formula	space group	system	method	valence band maximum below the vacuum level [eV]
tetragonal BaS₃(101)	P-42₁m	from the bulk band edges	ML-r2SCAN+rVV10	4.7
trigonal MnAl₆Si₄O₁₉(10-11)	P3₁21	from the bulk band edges	ML-HSE	9.0